Surrogate-model predictions (not first-principles results).

ML-DFT (r2SCAN) gives LaYCuPO2 in P63mc a RI of 2.94.
ML-DFT (r2SCAN) gives BaSi4N8 in R3, no. 146 a RI of 2.04.
ML-hybrid DFT (HSE06) gives CsIn3S5 in C2/m, no. 12 a RI of 2.33.
ML-hybrid DFT (HSE06) predicts that La2MgSiN4 in P3_121, no. 152 has a RI of 2.43.